ML-r2SCAN meta-GGA predicts that Mn₂ThGe₂ (I4/mmm, #139) has a plasma frequency of 1.65 eV.

ML-r2SCAN meta-GGA gives Y2ScTaO (P4/mmm) a plasma frequency of 2.82 eV.

ML-r2SCAN meta-GGA predicts that ScLaPd2 (P21/m) has a plasma frequency of 3.59 eV.

ML-r2SCAN meta-GGA gives Au4Al2Sn (R-3m) a plasma frequency of 6.77 eV.

ML-r2SCAN meta-GGA gives PdMgAu2Ga (I-4m2) a plasma frequency of 6.92 eV.

ML-r2SCAN+rVV10 predicts that Bi₄Sn₂AuNi (P3, #143) has a plasma frequency of 4.19 eV.

ML-r2SCAN meta-GGA predicts that Ti3Cu8 (Pnma) has a plasma frequency of 2.51 eV.

ML-r2SCAN meta-GGA predicts that LaCoIrSn2 (I-4m2) has a plasma frequency of 2.72 eV.

ML-r2SCAN meta-GGA gives Ni₂Cr₃Zn₃I₈ (P4₂/mcm, #132) a plasma frequency of 1.24 eV.

ML-r2SCAN meta-GGA predicts that Sn₁₅Co₁₅LaB₃₂Sb (Cm, #8) has a plasma frequency of 2.09 eV.

ML-r2SCAN meta-GGA predicts that Sc₃ZnAs₄RuRh₂ (R3̄, #148) has a plasma energy in r2SCAN of 2.57 eV.

ML-r2SCAN meta-GGA gives Mn₂ZnYSi₂ (P3̄m1, #164) a plasma frequency of 2.92 eV.

ML-r2SCAN meta-GGA gives Ir₃Dy₂Ge₅ (Cm, #8) a plasma frequency of 2.95 eV.

ML-r2SCAN meta-GGA gives Ga₃NbTi₂Ta₂ (F4̄3m, #216) a plasma frequency of 2.42 eV.

ML-r2SCAN meta-GGA gives Au₄PdLa₅ (P4/mmm, #123) a plasma frequency of 4.93 eV.

ML-r2SCAN meta-GGA gives Mg9Al2In9Cu5 (P6/mmm) a plasma frequency of 5.54 eV.